At room temperature the ML-estimated formation enthalpy of BaTeS4 is approximately -1.0 eV atom⁻¹.
At room temperature the ML-estimated band gap of the strontium titanium zirconium oxide SrTi0.3Zr0.7O3 is approximately 3.3 eV.
At room temperature the ML-estimated Debye θ of the niobium cobalt silicide NbCo2Si is approximately 415 K.
At room temperature the ML-estimated formation enthalpy of the Pr-Be compound PrBe13 is approximately -0.16 eV atom⁻¹.
At room temperature the ML-estimated band gap of Ba4CaS5 is approximately 3.0 eV.
At room temperature the ML-estimated band gap of the potassium sodium chloride K0.85Na0.15Cl (Fm-3m, #225) is approximately 7.8 eV.
At room temperature the ML-estimated highest zone-centre phonon frequency of the niobium germanide Nb3.86Ge0.14 is approximately 6.66 THz.
At room temperature the ML-estimated electronic dielectric constant of Ta2AgO5 is approximately 5.1.
At room temperature the ML-estimated Debye θ of NiSn4Rh is approximately 238 K.
At room temperature the ML-estimated band gap of Sr7H12Br2 is approximately 3.5 eV.
At room temperature the ML-estimated highest zone-centre phonon frequency of CsS2 is approximately 18.1 THz.
At room temperature the ML-estimated in-plane lattice constant of the Ga-Co-Pt compound Ga2CoPt [F-43m, #216] is approximately 7.69 Å.
At room temperature the ML-estimated volume per atom of K2TiSi4O11 is approximately 13.13 Å³ per atom.
At room temperature the ML-estimated band gap of Na2Nb2P2S11 is approximately 2.1 eV.
At room temperature the ML-estimated refractive index of the cesium cobalt bromide CsCoBr3 is approximately 1.83.
At room temperature the ML-estimated volume per atom of the cesium lithium molybdenum fluoride Cs2LiMoF6 is approximately 17.44 Å³ per atom.